Estimates, from a fitted model

Columns: ML-estimated ionization energy [eV]; ML-estimated compression modulus [gigapascals]; ML-estimated coefficient of thermal expansion [10⁻⁶/K]
potassium thiogallate is 6.09 31 19.8
SrTi0.9Nb0.1O3 is 6.75 170 9.9
Ga0.03In0.97I3 is 6.61 13 27.9
Ta3Rb4O14 is 6.01 34 33.0
HgMo3Se7 is 5.45 59 10.5
CdBr is 6.72 21 38.0
CH6NSnF3 is 7.38 16 27.7
AgIn0.9Y0.1S2 is 6.49 53 7.6
GaCs6P3 is 2.07 19 31.2
EuBa2As2 is 2.63 35 16.1
rhombohedral BeK4Sb2 (R-3m) is 3.05 15 30.3
K3Sb2I9 is 5.93 13 34.0
Zn1.4Sn0.6O2 is 5.87 73 8.0
Cs0.85Rb0.15I is 6.02 13 48.2
KCoBr3 is 6.31 17 29.6
CoBaSeF is 3.98 57 16.9
trigonal Mg2P2Sr (P-3m1) is 4.58 55 12.4
In9As5P4 is 5.56 62 5.0
GeH6CNCl3 is 7.31 10 30.4
CeLi6NSnBr3 is 4.05 30 25.6
Cu1.9Li0.1EuS3 is 5.19 77 12.9
CSNO is 7.19 9 28.7
CuVO2 is 5.19 150 9.0